Na3SbO3 (P213, cubic), at 300 K by ML-r2SCAN -> percentage of the inverse lifetime of heat-carrying phonons due to four-phonon collisions 12.3
yttrium borate (Pnma, orthorhombic), at 300 K by ML-r2SCAN -> percentage of the inverse lifetime of heat-carrying phonons due to four-phonon collisions 5.28
Ba7Th3Sn4Te5Se12 (P1, triclinic), at 300 K by ML-r2SCAN+rVV10 -> percentage of the inverse lifetime of heat-carrying phonons due to four-phonon collisions 9.7
Ca2Zn2Cu2WO10 (C2221), at 300 K by ML-r2SCAN -> percentage of the inverse lifetime of heat-carrying phonons due to four-phonon collisions 10.6
ordered Na2Zn0.5Cd0.5Te2 (Fddd, orthorhombic), at 300 K by ML-r2SCAN -> percentage of the inverse lifetime of heat-carrying phonons due to four-phonon collisions 16.8
AlPTeS3 (C2/m, monoclinic), at 300 K by ML-r2SCAN+rVV10 -> percentage of the inverse lifetime of heat-carrying phonons due to four-phonon collisions 11.4
Ti4Tl2BiSbO12 (C2/m), at 300 K by ML-r2SCAN -> percentage of the inverse lifetime of heat-carrying phonons due to four-phonon collisions 16.8
CuAl2AsTe2 (I-4m2, tetragonal), at 300 K by ML-r2SCAN -> percentage of the inverse lifetime of heat-carrying phonons due to four-phonon collisions 14.2
Ba2Ti5Si6N16 (P63/mmc), at 300 K by ML-r2SCAN -> percentage of the inverse lifetime of heat-carrying phonons due to four-phonon collisions 4.57
AlCdIn2CuAg2Te7 (Pccm, orthorhombic), at 300 K by ML-r2SCAN+rVV10 -> percentage of the inverse lifetime of heat-carrying phonons due to four-phonon collisions 26.1
RbC4O2N2H3S (C2/m), at 300 K by ML-r2SCAN -> percentage of the inverse lifetime of heat-carrying phonons due to four-phonon collisions 24.2
calcium cadmium zinc sulfide (CaCdZn2S4) (I-42m, tetragonal), at 300 K by ML-r2SCAN -> percentage of the inverse lifetime of heat-carrying phonons due to four-phonon collisions 13.2
S5P4 (Cmce, orthorhombic), at 300 K by ML-r2SCAN+rVV10 -> percentage of the inverse lifetime of heat-carrying phonons due to four-phonon collisions 14.3
Np3Ti2Tl3V5O26 (C2/c, monoclinic), at 300 K by ML-r2SCAN -> percentage of the inverse lifetime of heat-carrying phonons due to four-phonon collisions 19.0
WCl3 (P1), at 300 K by ML-r2SCAN+U+rVV10 -> percentage of the inverse lifetime of heat-carrying phonons due to four-phonon collisions 10.3
MgGaON (Pca21), at 300 K by ML-r2SCAN -> percentage of the inverse lifetime of heat-carrying phonons due to four-phonon collisions 2.73
CdGaSbTe (R3m, rhombohedral), at 300 K by ML-r2SCAN+rVV10 -> percentage of the inverse lifetime of heat-carrying phonons due to four-phonon collisions 20.7
radium indium chloride (RaIn2Cl8) (C2/m, monoclinic), at 300 K by ML-r2SCAN+U -> percentage of the inverse lifetime of heat-carrying phonons due to four-phonon collisions 23.0
Tl6TeS12 (R-3, rhombohedral), at 300 K by ML-r2SCAN -> percentage of the inverse lifetime of heat-carrying phonons due to four-phonon collisions 13.9
magnesium iron chromium oxide (MgFe3Cr8O16) (P-4m2, tetragonal), at 300 K by ML-r2SCAN+U -> percentage of the inverse lifetime of heat-carrying phonons due to four-phonon collisions 4.45
gallium chromium oxide (GaCrO3) (R-3c, rhombohedral), at 300 K by ML-r2SCAN+U -> percentage of the inverse lifetime of heat-carrying phonons due to four-phonon collisions 4.13
ZrI3Br8 (P-6c2), at 300 K by ML-r2SCAN+U -> percentage of the inverse lifetime of heat-carrying phonons due to four-phonon collisions 19.4
thallium strontium bromide (TlSrBr3) (Pnma, orthorhombic), at 300 K by ML-r2SCAN+rVV10 -> percentage of the inverse lifetime of heat-carrying phonons due to four-phonon collisions 22.9
calcium cadmium manganese oxide (Ca3CdMnO6) (R-3c, rhombohedral), at 300 K by ML-r2SCAN+U -> percentage of the inverse lifetime of heat-carrying phonons due to four-phonon collisions 7.5
CaMg2AgGeF12 (P-1, triclinic), at 300 K by ML-r2SCAN -> percentage of the inverse lifetime of heat-carrying phonons due to four-phonon collisions 18.4
strontium sodium bismuth selenide (SrNaBiSe3) (P21/m, monoclinic), at 300 K by ML-r2SCAN+rVV10 -> percentage of the inverse lifetime of heat-carrying phonons due to four-phonon collisions 9.7
Ra4Zr2Zn2GeN8 (P-1, triclinic), at 300 K by ML-r2SCAN -> percentage of the inverse lifetime of heat-carrying phonons due to four-phonon collisions 10.1
Mg5In4Te4S7 (Imm2, orthorhombic), at 300 K by ML-r2SCAN+rVV10 -> percentage of the inverse lifetime of heat-carrying phonons due to four-phonon collisions 12.9
SbAlO3 (Pna21), at 300 K by ML-r2SCAN -> percentage of the inverse lifetime of heat-carrying phonons due to four-phonon collisions 10.4
cobalt gallium selenide (CoGa2Se4) (I-42m, tetragonal), at 300 K by ML-r2SCAN -> percentage of the inverse lifetime of heat-carrying phonons due to four-phonon collisions 7.5
calcium manganese zirconium oxide (Ca4Mn3ZrO12) (R-3m, rhombohedral), at 300 K by ML-r2SCAN+U -> percentage of the inverse lifetime of heat-carrying phonons due to four-phonon collisions 17.4
CdMnV2O7 (C2), at 300 K by ML-r2SCAN+U -> percentage of the inverse lifetime of heat-carrying phonons due to four-phonon collisions 24.6